Calculated results with some random noise added

According to approximate HSE06, Ba on Hf's site next to Ti on Hf's site in monoclinic HfO2 (remark: the host may rearrange around Ba_Hf–Ti_Hf(0)) has a position of the 0/-2 level above the VBM of 1.95 eV.
According to approximate HSE06, a defect pair of a substitutional vanadium impurity at the Si site and a C vacancy in 4H-silicon carbide has a complex binding energy (positive if bound) for vanadium_Si (q = -1) + V_C (q = -1) -> (vanadium_Si–V_C) (q = -2) of 2.76 eV.
At the approximate HSE06 level, the Ge_In-Ti_In pair in bixbyite In2O3 (space group Ia-3) shows a binding energy of the neutral pair of -0.2 eV.
According to approximate HSE06, a nearest-neighbor pair of antimony replacing a tin atom and substitutional niobium on the tin sublattice in rutile SnO2 has a binding energy (positive if they attract) (between neutral defects) of -0.26 eV.
According to approximate HSE06, the C_O-Fe_Ga pair in monoclinic Ga2O3 has a +1/0 level, VBM-referenced of 2.53 eV.
According to approximate HSE06, the S_N-V_Ga complex in wurtzite GaN (remark: S_N–v_Ga can rearrange into a lower defect) has a neutral complex dissociation energy of 4.34 eV.
According to approximate HSE06, Na substituting for Zn beside Li at a Zn site in wurtzite ZnO (remark: Li_Zn probably holds its hole too weakly here; a level of Na_Zn may be missing) has a Fermi-level-dependent binding energy at the conduction band's bottom of -0.5 eV.
According to approximate r2SCAN, copper migration by the interstitial mechanism in BN (space group F-43m) (zinc-blende, charge +1) has a migration barrier (in all three dimensions) of 0.43 eV.
According to approximate r2SCAN, the Zr interstitial [+2] in Cu2O (space group Pn-3m) (cuprite) (remark: r2SCAN's barrier changed by -0.39 eV from the smaller supercell to the larger, so it may not be converged in the cell's size; In r2SCAN another form that isn't compact lies up to 0.2 eV below the one that the barrier counts from; The lowest form's or the saddle's largest moves, in the smaller cell and then in HSE06, add up to over 0.8 Å, so HSE06's value is less sure; At the highest saddle the closed shell isn't the lowest electronic state) has a migration enthalpy (in all three dimensions) of 1.06 eV.
According to approximate HSE06, Ge occupying one Si site next to one O atom in place of a host N atom in beta-Si3N4 has a binding energy (positive if they attract) (Fermi level at mid-gap) of -0.01 eV.
At the approximate HSE06 level, substitutional Al on the Mg sublattice paired with an Al_Mg substitution in rock-salt MgO shows a binding energy (positive if they attract) (Fermi level at mid-gap) of -0.31 eV.
According to approximate HSE06, Cl at a Se site paired with a H interstitial in zinc-blende ZnSe (space group F-43m) has a binding energy evaluated at mid-gap of -0.03 eV.